Formula & Space group & Functional & Ideal PCE at 0.5 μm absorber thickness (direct transitions only) [%] \\
\hline
SrLu₆Ge₇O₂₄ & P2₁/m, no. 11 & ML-r2SCAN shifted to the HSE06 gap & 0.0 \\
Sn2US4Br & C2/m & ML-r2SCAN+rVV10 shifted to the HSE06 gap & 24.9 \\
ScGeMoO6 & P42nm & ML-r2SCAN+U shifted to the HSE06 gap & 7.5 \\
BaMn₂Se₃ & P3m1, no. 156 & ML-r2SCAN+rVV10 shifted to the HSE06 gap & 6.9 \\
Ba₂Ge₃Nb₄O₁₈ & P2₁/c, no. 14 & ML-r2SCAN shifted to the HSE06 gap & 0.1 \\
CaV4Ba10 & Pmm2 & ML-r2SCAN+U shifted to the HSE06 gap & 13.6 \\
PuBrF₂ & Cmcm, no. 63 & ML-r2SCAN shifted to the HSE06 gap & 1.2 \\
LiInVO₆ & P-1, no. 2 & ML-r2SCAN shifted to the HSE06 gap & 0.6 \\
Tl₂BrCl₃ & C2/m, no. 12 & ML-r2SCAN+rVV10 shifted to the HSE06 gap & 4.2 \\
CaBiBeO₅ & P2₁/c, no. 14 & ML-r2SCAN+U shifted to the HSE06 gap & 6.7 \\
Ca₂SiO₄ & I4/mmm, no. 139 & ML-r2SCAN shifted to the HSE06 gap & 0.0 \\
YMgAlTe₃Se & P-6m2, no. 187 & ML-r2SCAN shifted to the HSE06 gap & 12.2 \\